Estimated by a model fitted to DFT

{"compound": "YAg(100) covered by MoB(001)", "method": "ML-estimated r2SCAN+rVV10", "separation work [J/m^2]": 3.6}